Predictions of a model fitted to DFT.

At the ML-r2SCAN level, LaZr₃F₁₅ in No. 167 shows a shear modulus μ of 45 GPa.

At the ML-r²SCAN+rVV10 level, monolayer GeS on NbS2 shows an unrelaxed work of adhesion of 0.4 J/m².

According to ML-r2SCAN, a largely disordered Ni₃Hf gate electrode on Al₂O₃, interfacial oxygen 2 nm⁻² (remark: a learned potential made the glass; this method failed a lab check) has an effective work function (EWF) of 4.0 eV.

According to ML-r²SCAN+rVV10 with HSE06 band edges, a film of tetragonal Zr₅Te₄(110) on cubic InP(110) (remark: this method failed a lab check) has an n-type SBH of 0.3 eV.

According to ML-HSE06, ZnScCrS₄ in No. 74 has an estimated band gap of 2.0 eV.

According to ML-HSE06, Mg2GeSiP4 in I-4 has an electronic dielectric constant of 7.8.

According to ML-r²SCAN+rVV10, Ga–Si–Ti–O glass (19.8 at.% Ga, 10.6 at.% Si, 6.2 at.% Ti and 63.4 at.% O) (remark: a learned potential made the glass) has a density (d) of 3.9 g/cc.

At the ML-r2SCAN level, ErGa3 on c-BN(110) shows an interface energy E_int of 3.0 J/m².

At the ML model of the study of adsorption in HSE06 (starting from r²SCAN's structures) level, ZnH₂(111̄) in No. 15 shows a HSE06 ΔE_ads(H) of 0.9 eV.

According to ML-r²SCAN+rVV10, a film of CsCl-type SmRh(100) on orthorhombic CoAsS(010) (remark: this method failed a lab check) has an interfacial work of separation of 2.8 J/m².

According to ML-r²SCAN+rVV10, amorphous Sb74Ga14Al12 oxide (remark: a learned potential made the glass) has a ΔE_form of -1.7 eV per atom.

At the ML-HSE06 level, Rb₃Pb₂YSb₆ in No. 12 shows an estimated band gap of 0.8 eV.